Estimated by a model fitted to DFT

At the ML-predicted r2SCAN+rVV10 level, the NaCl-type InTe(100)/cubic SrMg(110) interface shows a work of separation of 1.4 J/m².
At the ML-predicted r2SCAN+rVV10 level, the α-SrBr2(110)/rhombohedral Bi2Se3(0001) interface shows a work of separation of 0.2 J/m².
According to ML-predicted r2SCAN+rVV10, the rhombohedral PdCoO2(01-15)/trigonal Ti2O(01-11) interface has a work of separation of 4.1 J/m².
At the ML-predicted r2SCAN+rVV10 level, the orthorhombic Pd3Te2(110)/hexagonal TlInS2(0001) interface (remark: this method failed a lab check: work of separation) shows a work of separation of 0.8 J/m².
According to ML-predicted r2SCAN+rVV10, the orthorhombic V2C(111)/β-BiF3(010) interface (remark: this method failed a lab check: work of separation) has a work of separation of 1.8 J/m².
At the ML-predicted r2SCAN+rVV10 level, the α-W(111)/face-centered cubic Pd(110) interface shows a work of separation of 5.6 J/m².
At the ML-predicted r2SCAN+rVV10 level, the fcc Cu(111)/hexagonal LaGa2(10-12) interface shows a work of separation of 2.3 J/m².
At the ML-predicted r2SCAN+rVV10 level, the triclinic HfZrO4(001) [baddeleyite (001)]/cubic BeSe(100) interface shows a work of separation of 2.3 J/m².
According to ML-predicted r2SCAN+rVV10, the orthorhombic SrH2(100)/cubic ZnSe(110) interface has a work of separation of 1 J/m².
At the ML-predicted r2SCAN+rVV10 level, Co(0001) on HfSi2(111) (C49 structure) (remark: this method has passed no lab check, and failed one on pairs that react) shows a work of separation of 3.8 J/m².
According to ML-predicted r2SCAN+rVV10, I4/mmm Pt2Si(100) on Im-3m Ta(100) has a work of separation of 4.5 J/m².
At the ML-predicted r2SCAN+rVV10 level, the hexagonal Ta4AlC3(0001)/orthorhombic Te2SO7(110) interface (remark: this method failed a lab check: work of separation) shows a work of separation of 2.7 J/m².